# Predictions of a model fitted to DFT for real and hypothetical materials

[ML-r2SCAN meta-GGA] Na4Zr6Ru3Rh5Au2 in P3: interband ε2 (2 eV) = 18
[ML-r2SCAN meta-GGA] YPt8Cu4 in I4/mmm: interband ε2 (2 eV) = 21
[ML-r2SCAN+rVV10] La2Bi3 in Pnna: interband ε2 (2 eV) = 19
[ML-r2SCAN meta-GGA] BaYGa in P4/nmm: interband ε2 (2 eV) = 17
[ML-r2SCAN meta-GGA] La4Mg3In in P4/mmm: interband ε2 (2 eV) = 19
[ML-r2SCAN meta-GGA] Mg3Sc6Ni3Ir4Pd8 in R-3m: interband ε2 (2 eV) = 20
[ML-r2SCAN meta-GGA] Mg4Ge2N in I4/mmm: interband ε2 (2 eV) = 5.1
[ML-r2SCAN meta-GGA] SrNi2Ti4 in I4/mmm: interband ε2 (2 eV) = 20